A fitted model's guesses for real and hypothetical materials (not calculations).

With ML-r2SCAN+rVV10, we obtain for amorphous P0.43Se0.4Ga0.17 (remark: a learned potential made the glass) a mass per unit volume of 3.83 g/cm3. With ML-r2SCAN+rVV10, we obtain for C6H7BrClP [P-1] a mh of 6.7 m0. With ML-r2SCAN+rVV10, we obtain for Sn2SiS6 [Ibam] an enthalpy of formation of -0.48 eV per atom. Calculations on a S vacancy (V_{S}) in Zn4NiS5 [I-4m2] (at the chemical potential limit most favorable to the defect) with ML-r2SCAN with HSE06 band edges (remark: further charges may be stable) yield a midgap formation energy of 2.22 eV. Calculations on the Pt3S(112) surface [Cmcm] with ML-r2SCAN meta-GGA yield an O adsorption energy (r2SCAN) of 1.25 eV. Calculations on the HfSc4SiAs2(0001) surface [R3m] with ML-r2SCAN+rVV10 yield a workfunction of 3.68 eV. Calculations on the a-SiO2/a-HfO2 interface with W–Sr oxide interlayer (cation ratio 50:50) with ML-r2SCAN meta-GGA (remark: a learned potential made the glass; this method failed a lab check; the HfO2 is largely crystalline) yield a ΔVT of -0.669 V. With ML-r2SCAN meta-GGA, we obtain for the Y3TaO7(001) surface [P-1] (from the bulk band edges) a VBM depth below vacuum of 5.70 eV. With ML-HSE06 + spin-orbit coupling, we obtain for the In0.25Ga0.75As0.1875Sb0.8125/Al0.625Ga0.375As0.1875Sb0.8125 heterojunction on a (001) In0.75Al0.25As substrate (remark: this method failed a lab check) a CBO (Al0.625Ga0.375As0.1875Sb0.8125 − In0.25Ga0.75As0.1875Sb0.8125) of 0.56 eV. Calculations on WNi2RuP4 [P-6m2] with ML-HSE06 hybrid DFT yield a predicted energy band gap of 0.00 eV. Calculations on the Pb3CuO4(110) surface [P213] with ML-r2SCAN meta-GGA yield a VBM depth below vacuum of 4.78 eV. Calculations on BaSrCd2O2S2 [P3m1] (evaluated at temperature T = 300 K) with ML-r2SCAN meta-GGA yield an isotopically pure lattice thermal conductivity of 3.5 W/(m·K). With ML-r2SCAN meta-GGA, we obtain for BaNa5Li2B9O18 [P1] a shear modulus μ of 26.2 GPa. Calculations on Nd5O4(SeO3)2Cl3 [C2/m] with ML-r2SCAN meta-GGA yield an enthalpy of formation of -2.79 eV per atom. With ML-r2SCAN with HSE06's shift, we obtain for amorphous silicon yttrium barium oxynitride (Si0.66Y0.3Ba0.04O0.962N0.565) (remark: a learned potential made the glass; this method failed a lab check) a predicted Tauc gap energy ET of 4.77 eV. With ML-r2SCAN meta-GGA, we obtain for ZrRu in contact with InAlAs2(110) an interface energy of 0.65 J m⁻².